Estimates for ideal, clean interfaces

compound	functional	remark	result
hexagonal FeSn(202̄1)/cubic LuMg(110) interface	ML-estimated r2SCAN+rVV10	-	ideal work of separation (W_sep) 2.28 J m-2
orthorhombic PtGe₂(101)/rock-salt NdS(100) interface	ML-estimated r2SCAN+rVV10	-	ideal work of separation (W_sep) 1.63 J m-2
Pnma Pt3Ge2(100) on P-6m2 WC(11-20)	ML-estimated r2SCAN+rVV10	-	ideal work of separation (W_sep) 3.81 J m-2
orthorhombic SrRuO₃(100)/antifluorite Ir₂P(110) interface	ML-estimated r2SCAN+rVV10	-	ideal work of separation (W_sep) 2.12 J m-2
orthorhombic BaPd(010)/orthorhombic Cu₃Sn(001) interface	ML-estimated r2SCAN+rVV10	-	ideal work of separation (W_sep) 1.24 J m-2
β-Mn-type Mo₃Al₂C(110)/L21 Co₂FeAl(110) interface	ML-estimated r2SCAN+rVV10	-	ideal work of separation (W_sep) 3.79 J m-2
cubic DyH₂(111)/cubic LuMg(100) interface	ML-estimated r2SCAN+rVV10	-	ideal work of separation (W_sep) 1.52 J m-2
spinel ZnRh₂O₄(100)/orthorhombic PdSe₂(001) interface	ML-estimated r2SCAN+rVV10	-	ideal work of separation (W_sep) 1.06 J m-2
monoclinic BiSe₂(101̄)/tetragonal Ca₄As₂O(101) interface	ML-estimated r2SCAN+rVV10	-	ideal work of separation (W_sep) 1.14 J m-2
MoN(101̄1) with a Zn(0001) overlayer	ML-estimated r2SCAN+rVV10	this method has passed no lab check, and failed one on pairs that react	separation work 2.16 J m-2
VSi-terminated V₃Si(001) with a Cu(111) overlayer	ML-estimated r2SCAN+rVV10	this method has passed no lab check, and failed one on pairs that react	separation work 3.62 J m-2
NaTaO₃(001) with an In(101) overlayer	ML-estimated r2SCAN+rVV10	this method failed a lab check: a work of adhesion's change between two substrates	separation work 0.55 J m-2
B₂O₃(011̄1) with a Cu(001) overlayer	ML-estimated r2SCAN+rVV10	this method failed a lab check: a work of adhesion's change between two substrates	separation work 0.36 J m-2
Cmcm ScGe2(010) on R3m MoS2(0001)	ML-estimated r2SCAN+rVV10	this method failed a lab check: work of separation	ideal work of separation (W_sep) 1.2 J m-2
orthorhombic Nb₂C(100)/orthorhombic Ti₃B₄(001) interface	ML-estimated r2SCAN+rVV10	-	ideal work of separation (W_sep) 3.99 J m-2
P63/mmc Ta3AlC2(0001) on Cmcm BaPd(111)	ML-estimated r2SCAN+rVV10	-	ideal work of separation (W_sep) 2.43 J m-2